A fitted model's guesses for possibly hypothetical materials:

Compound  Symmetry  Theory  m*$_h$,∥c [m₀]
ZnNiTiO(AsO4)2  Pnma  ML-r2SCAN+U  13.0
Sr$_2$OI$_2$  R$\bar{3}$m  ML-r2SCAN+rVV10  1.56
KRbSr4Ca2Cd2Sb6  R3  ML-r2SCAN+rVV10  0.57
TbRuO$_3$  Pnma  ML-r2SCAN+U  3.4
PtTiO$_4$  I4$_1$md  ML-r²SCAN  1.97
SrBr2  P63/mmc  ML-r²SCAN  0.52
YAB (YAl$_3$(BO$_3$)$_4$)  R32  ML-r²SCAN  8.7
Tl$_2$Sb$_2$SeS$_3$  P$\bar{1}$  ML-r²SCAN  0.58
Ca2CeThN6  C2/m  ML-r²SCAN  1.19
Sr$_4$LiVCr$_3$Co$_3$O$_{24}$  P312  ML-r2SCAN+U  9.4
YCrGaO$_6$  P$\bar{3}$1c  ML-r2SCAN+U  3.1
Dy$_5$Co(BO$_3$)$_6$  P$\bar{3}$  ML-r²SCAN  6.7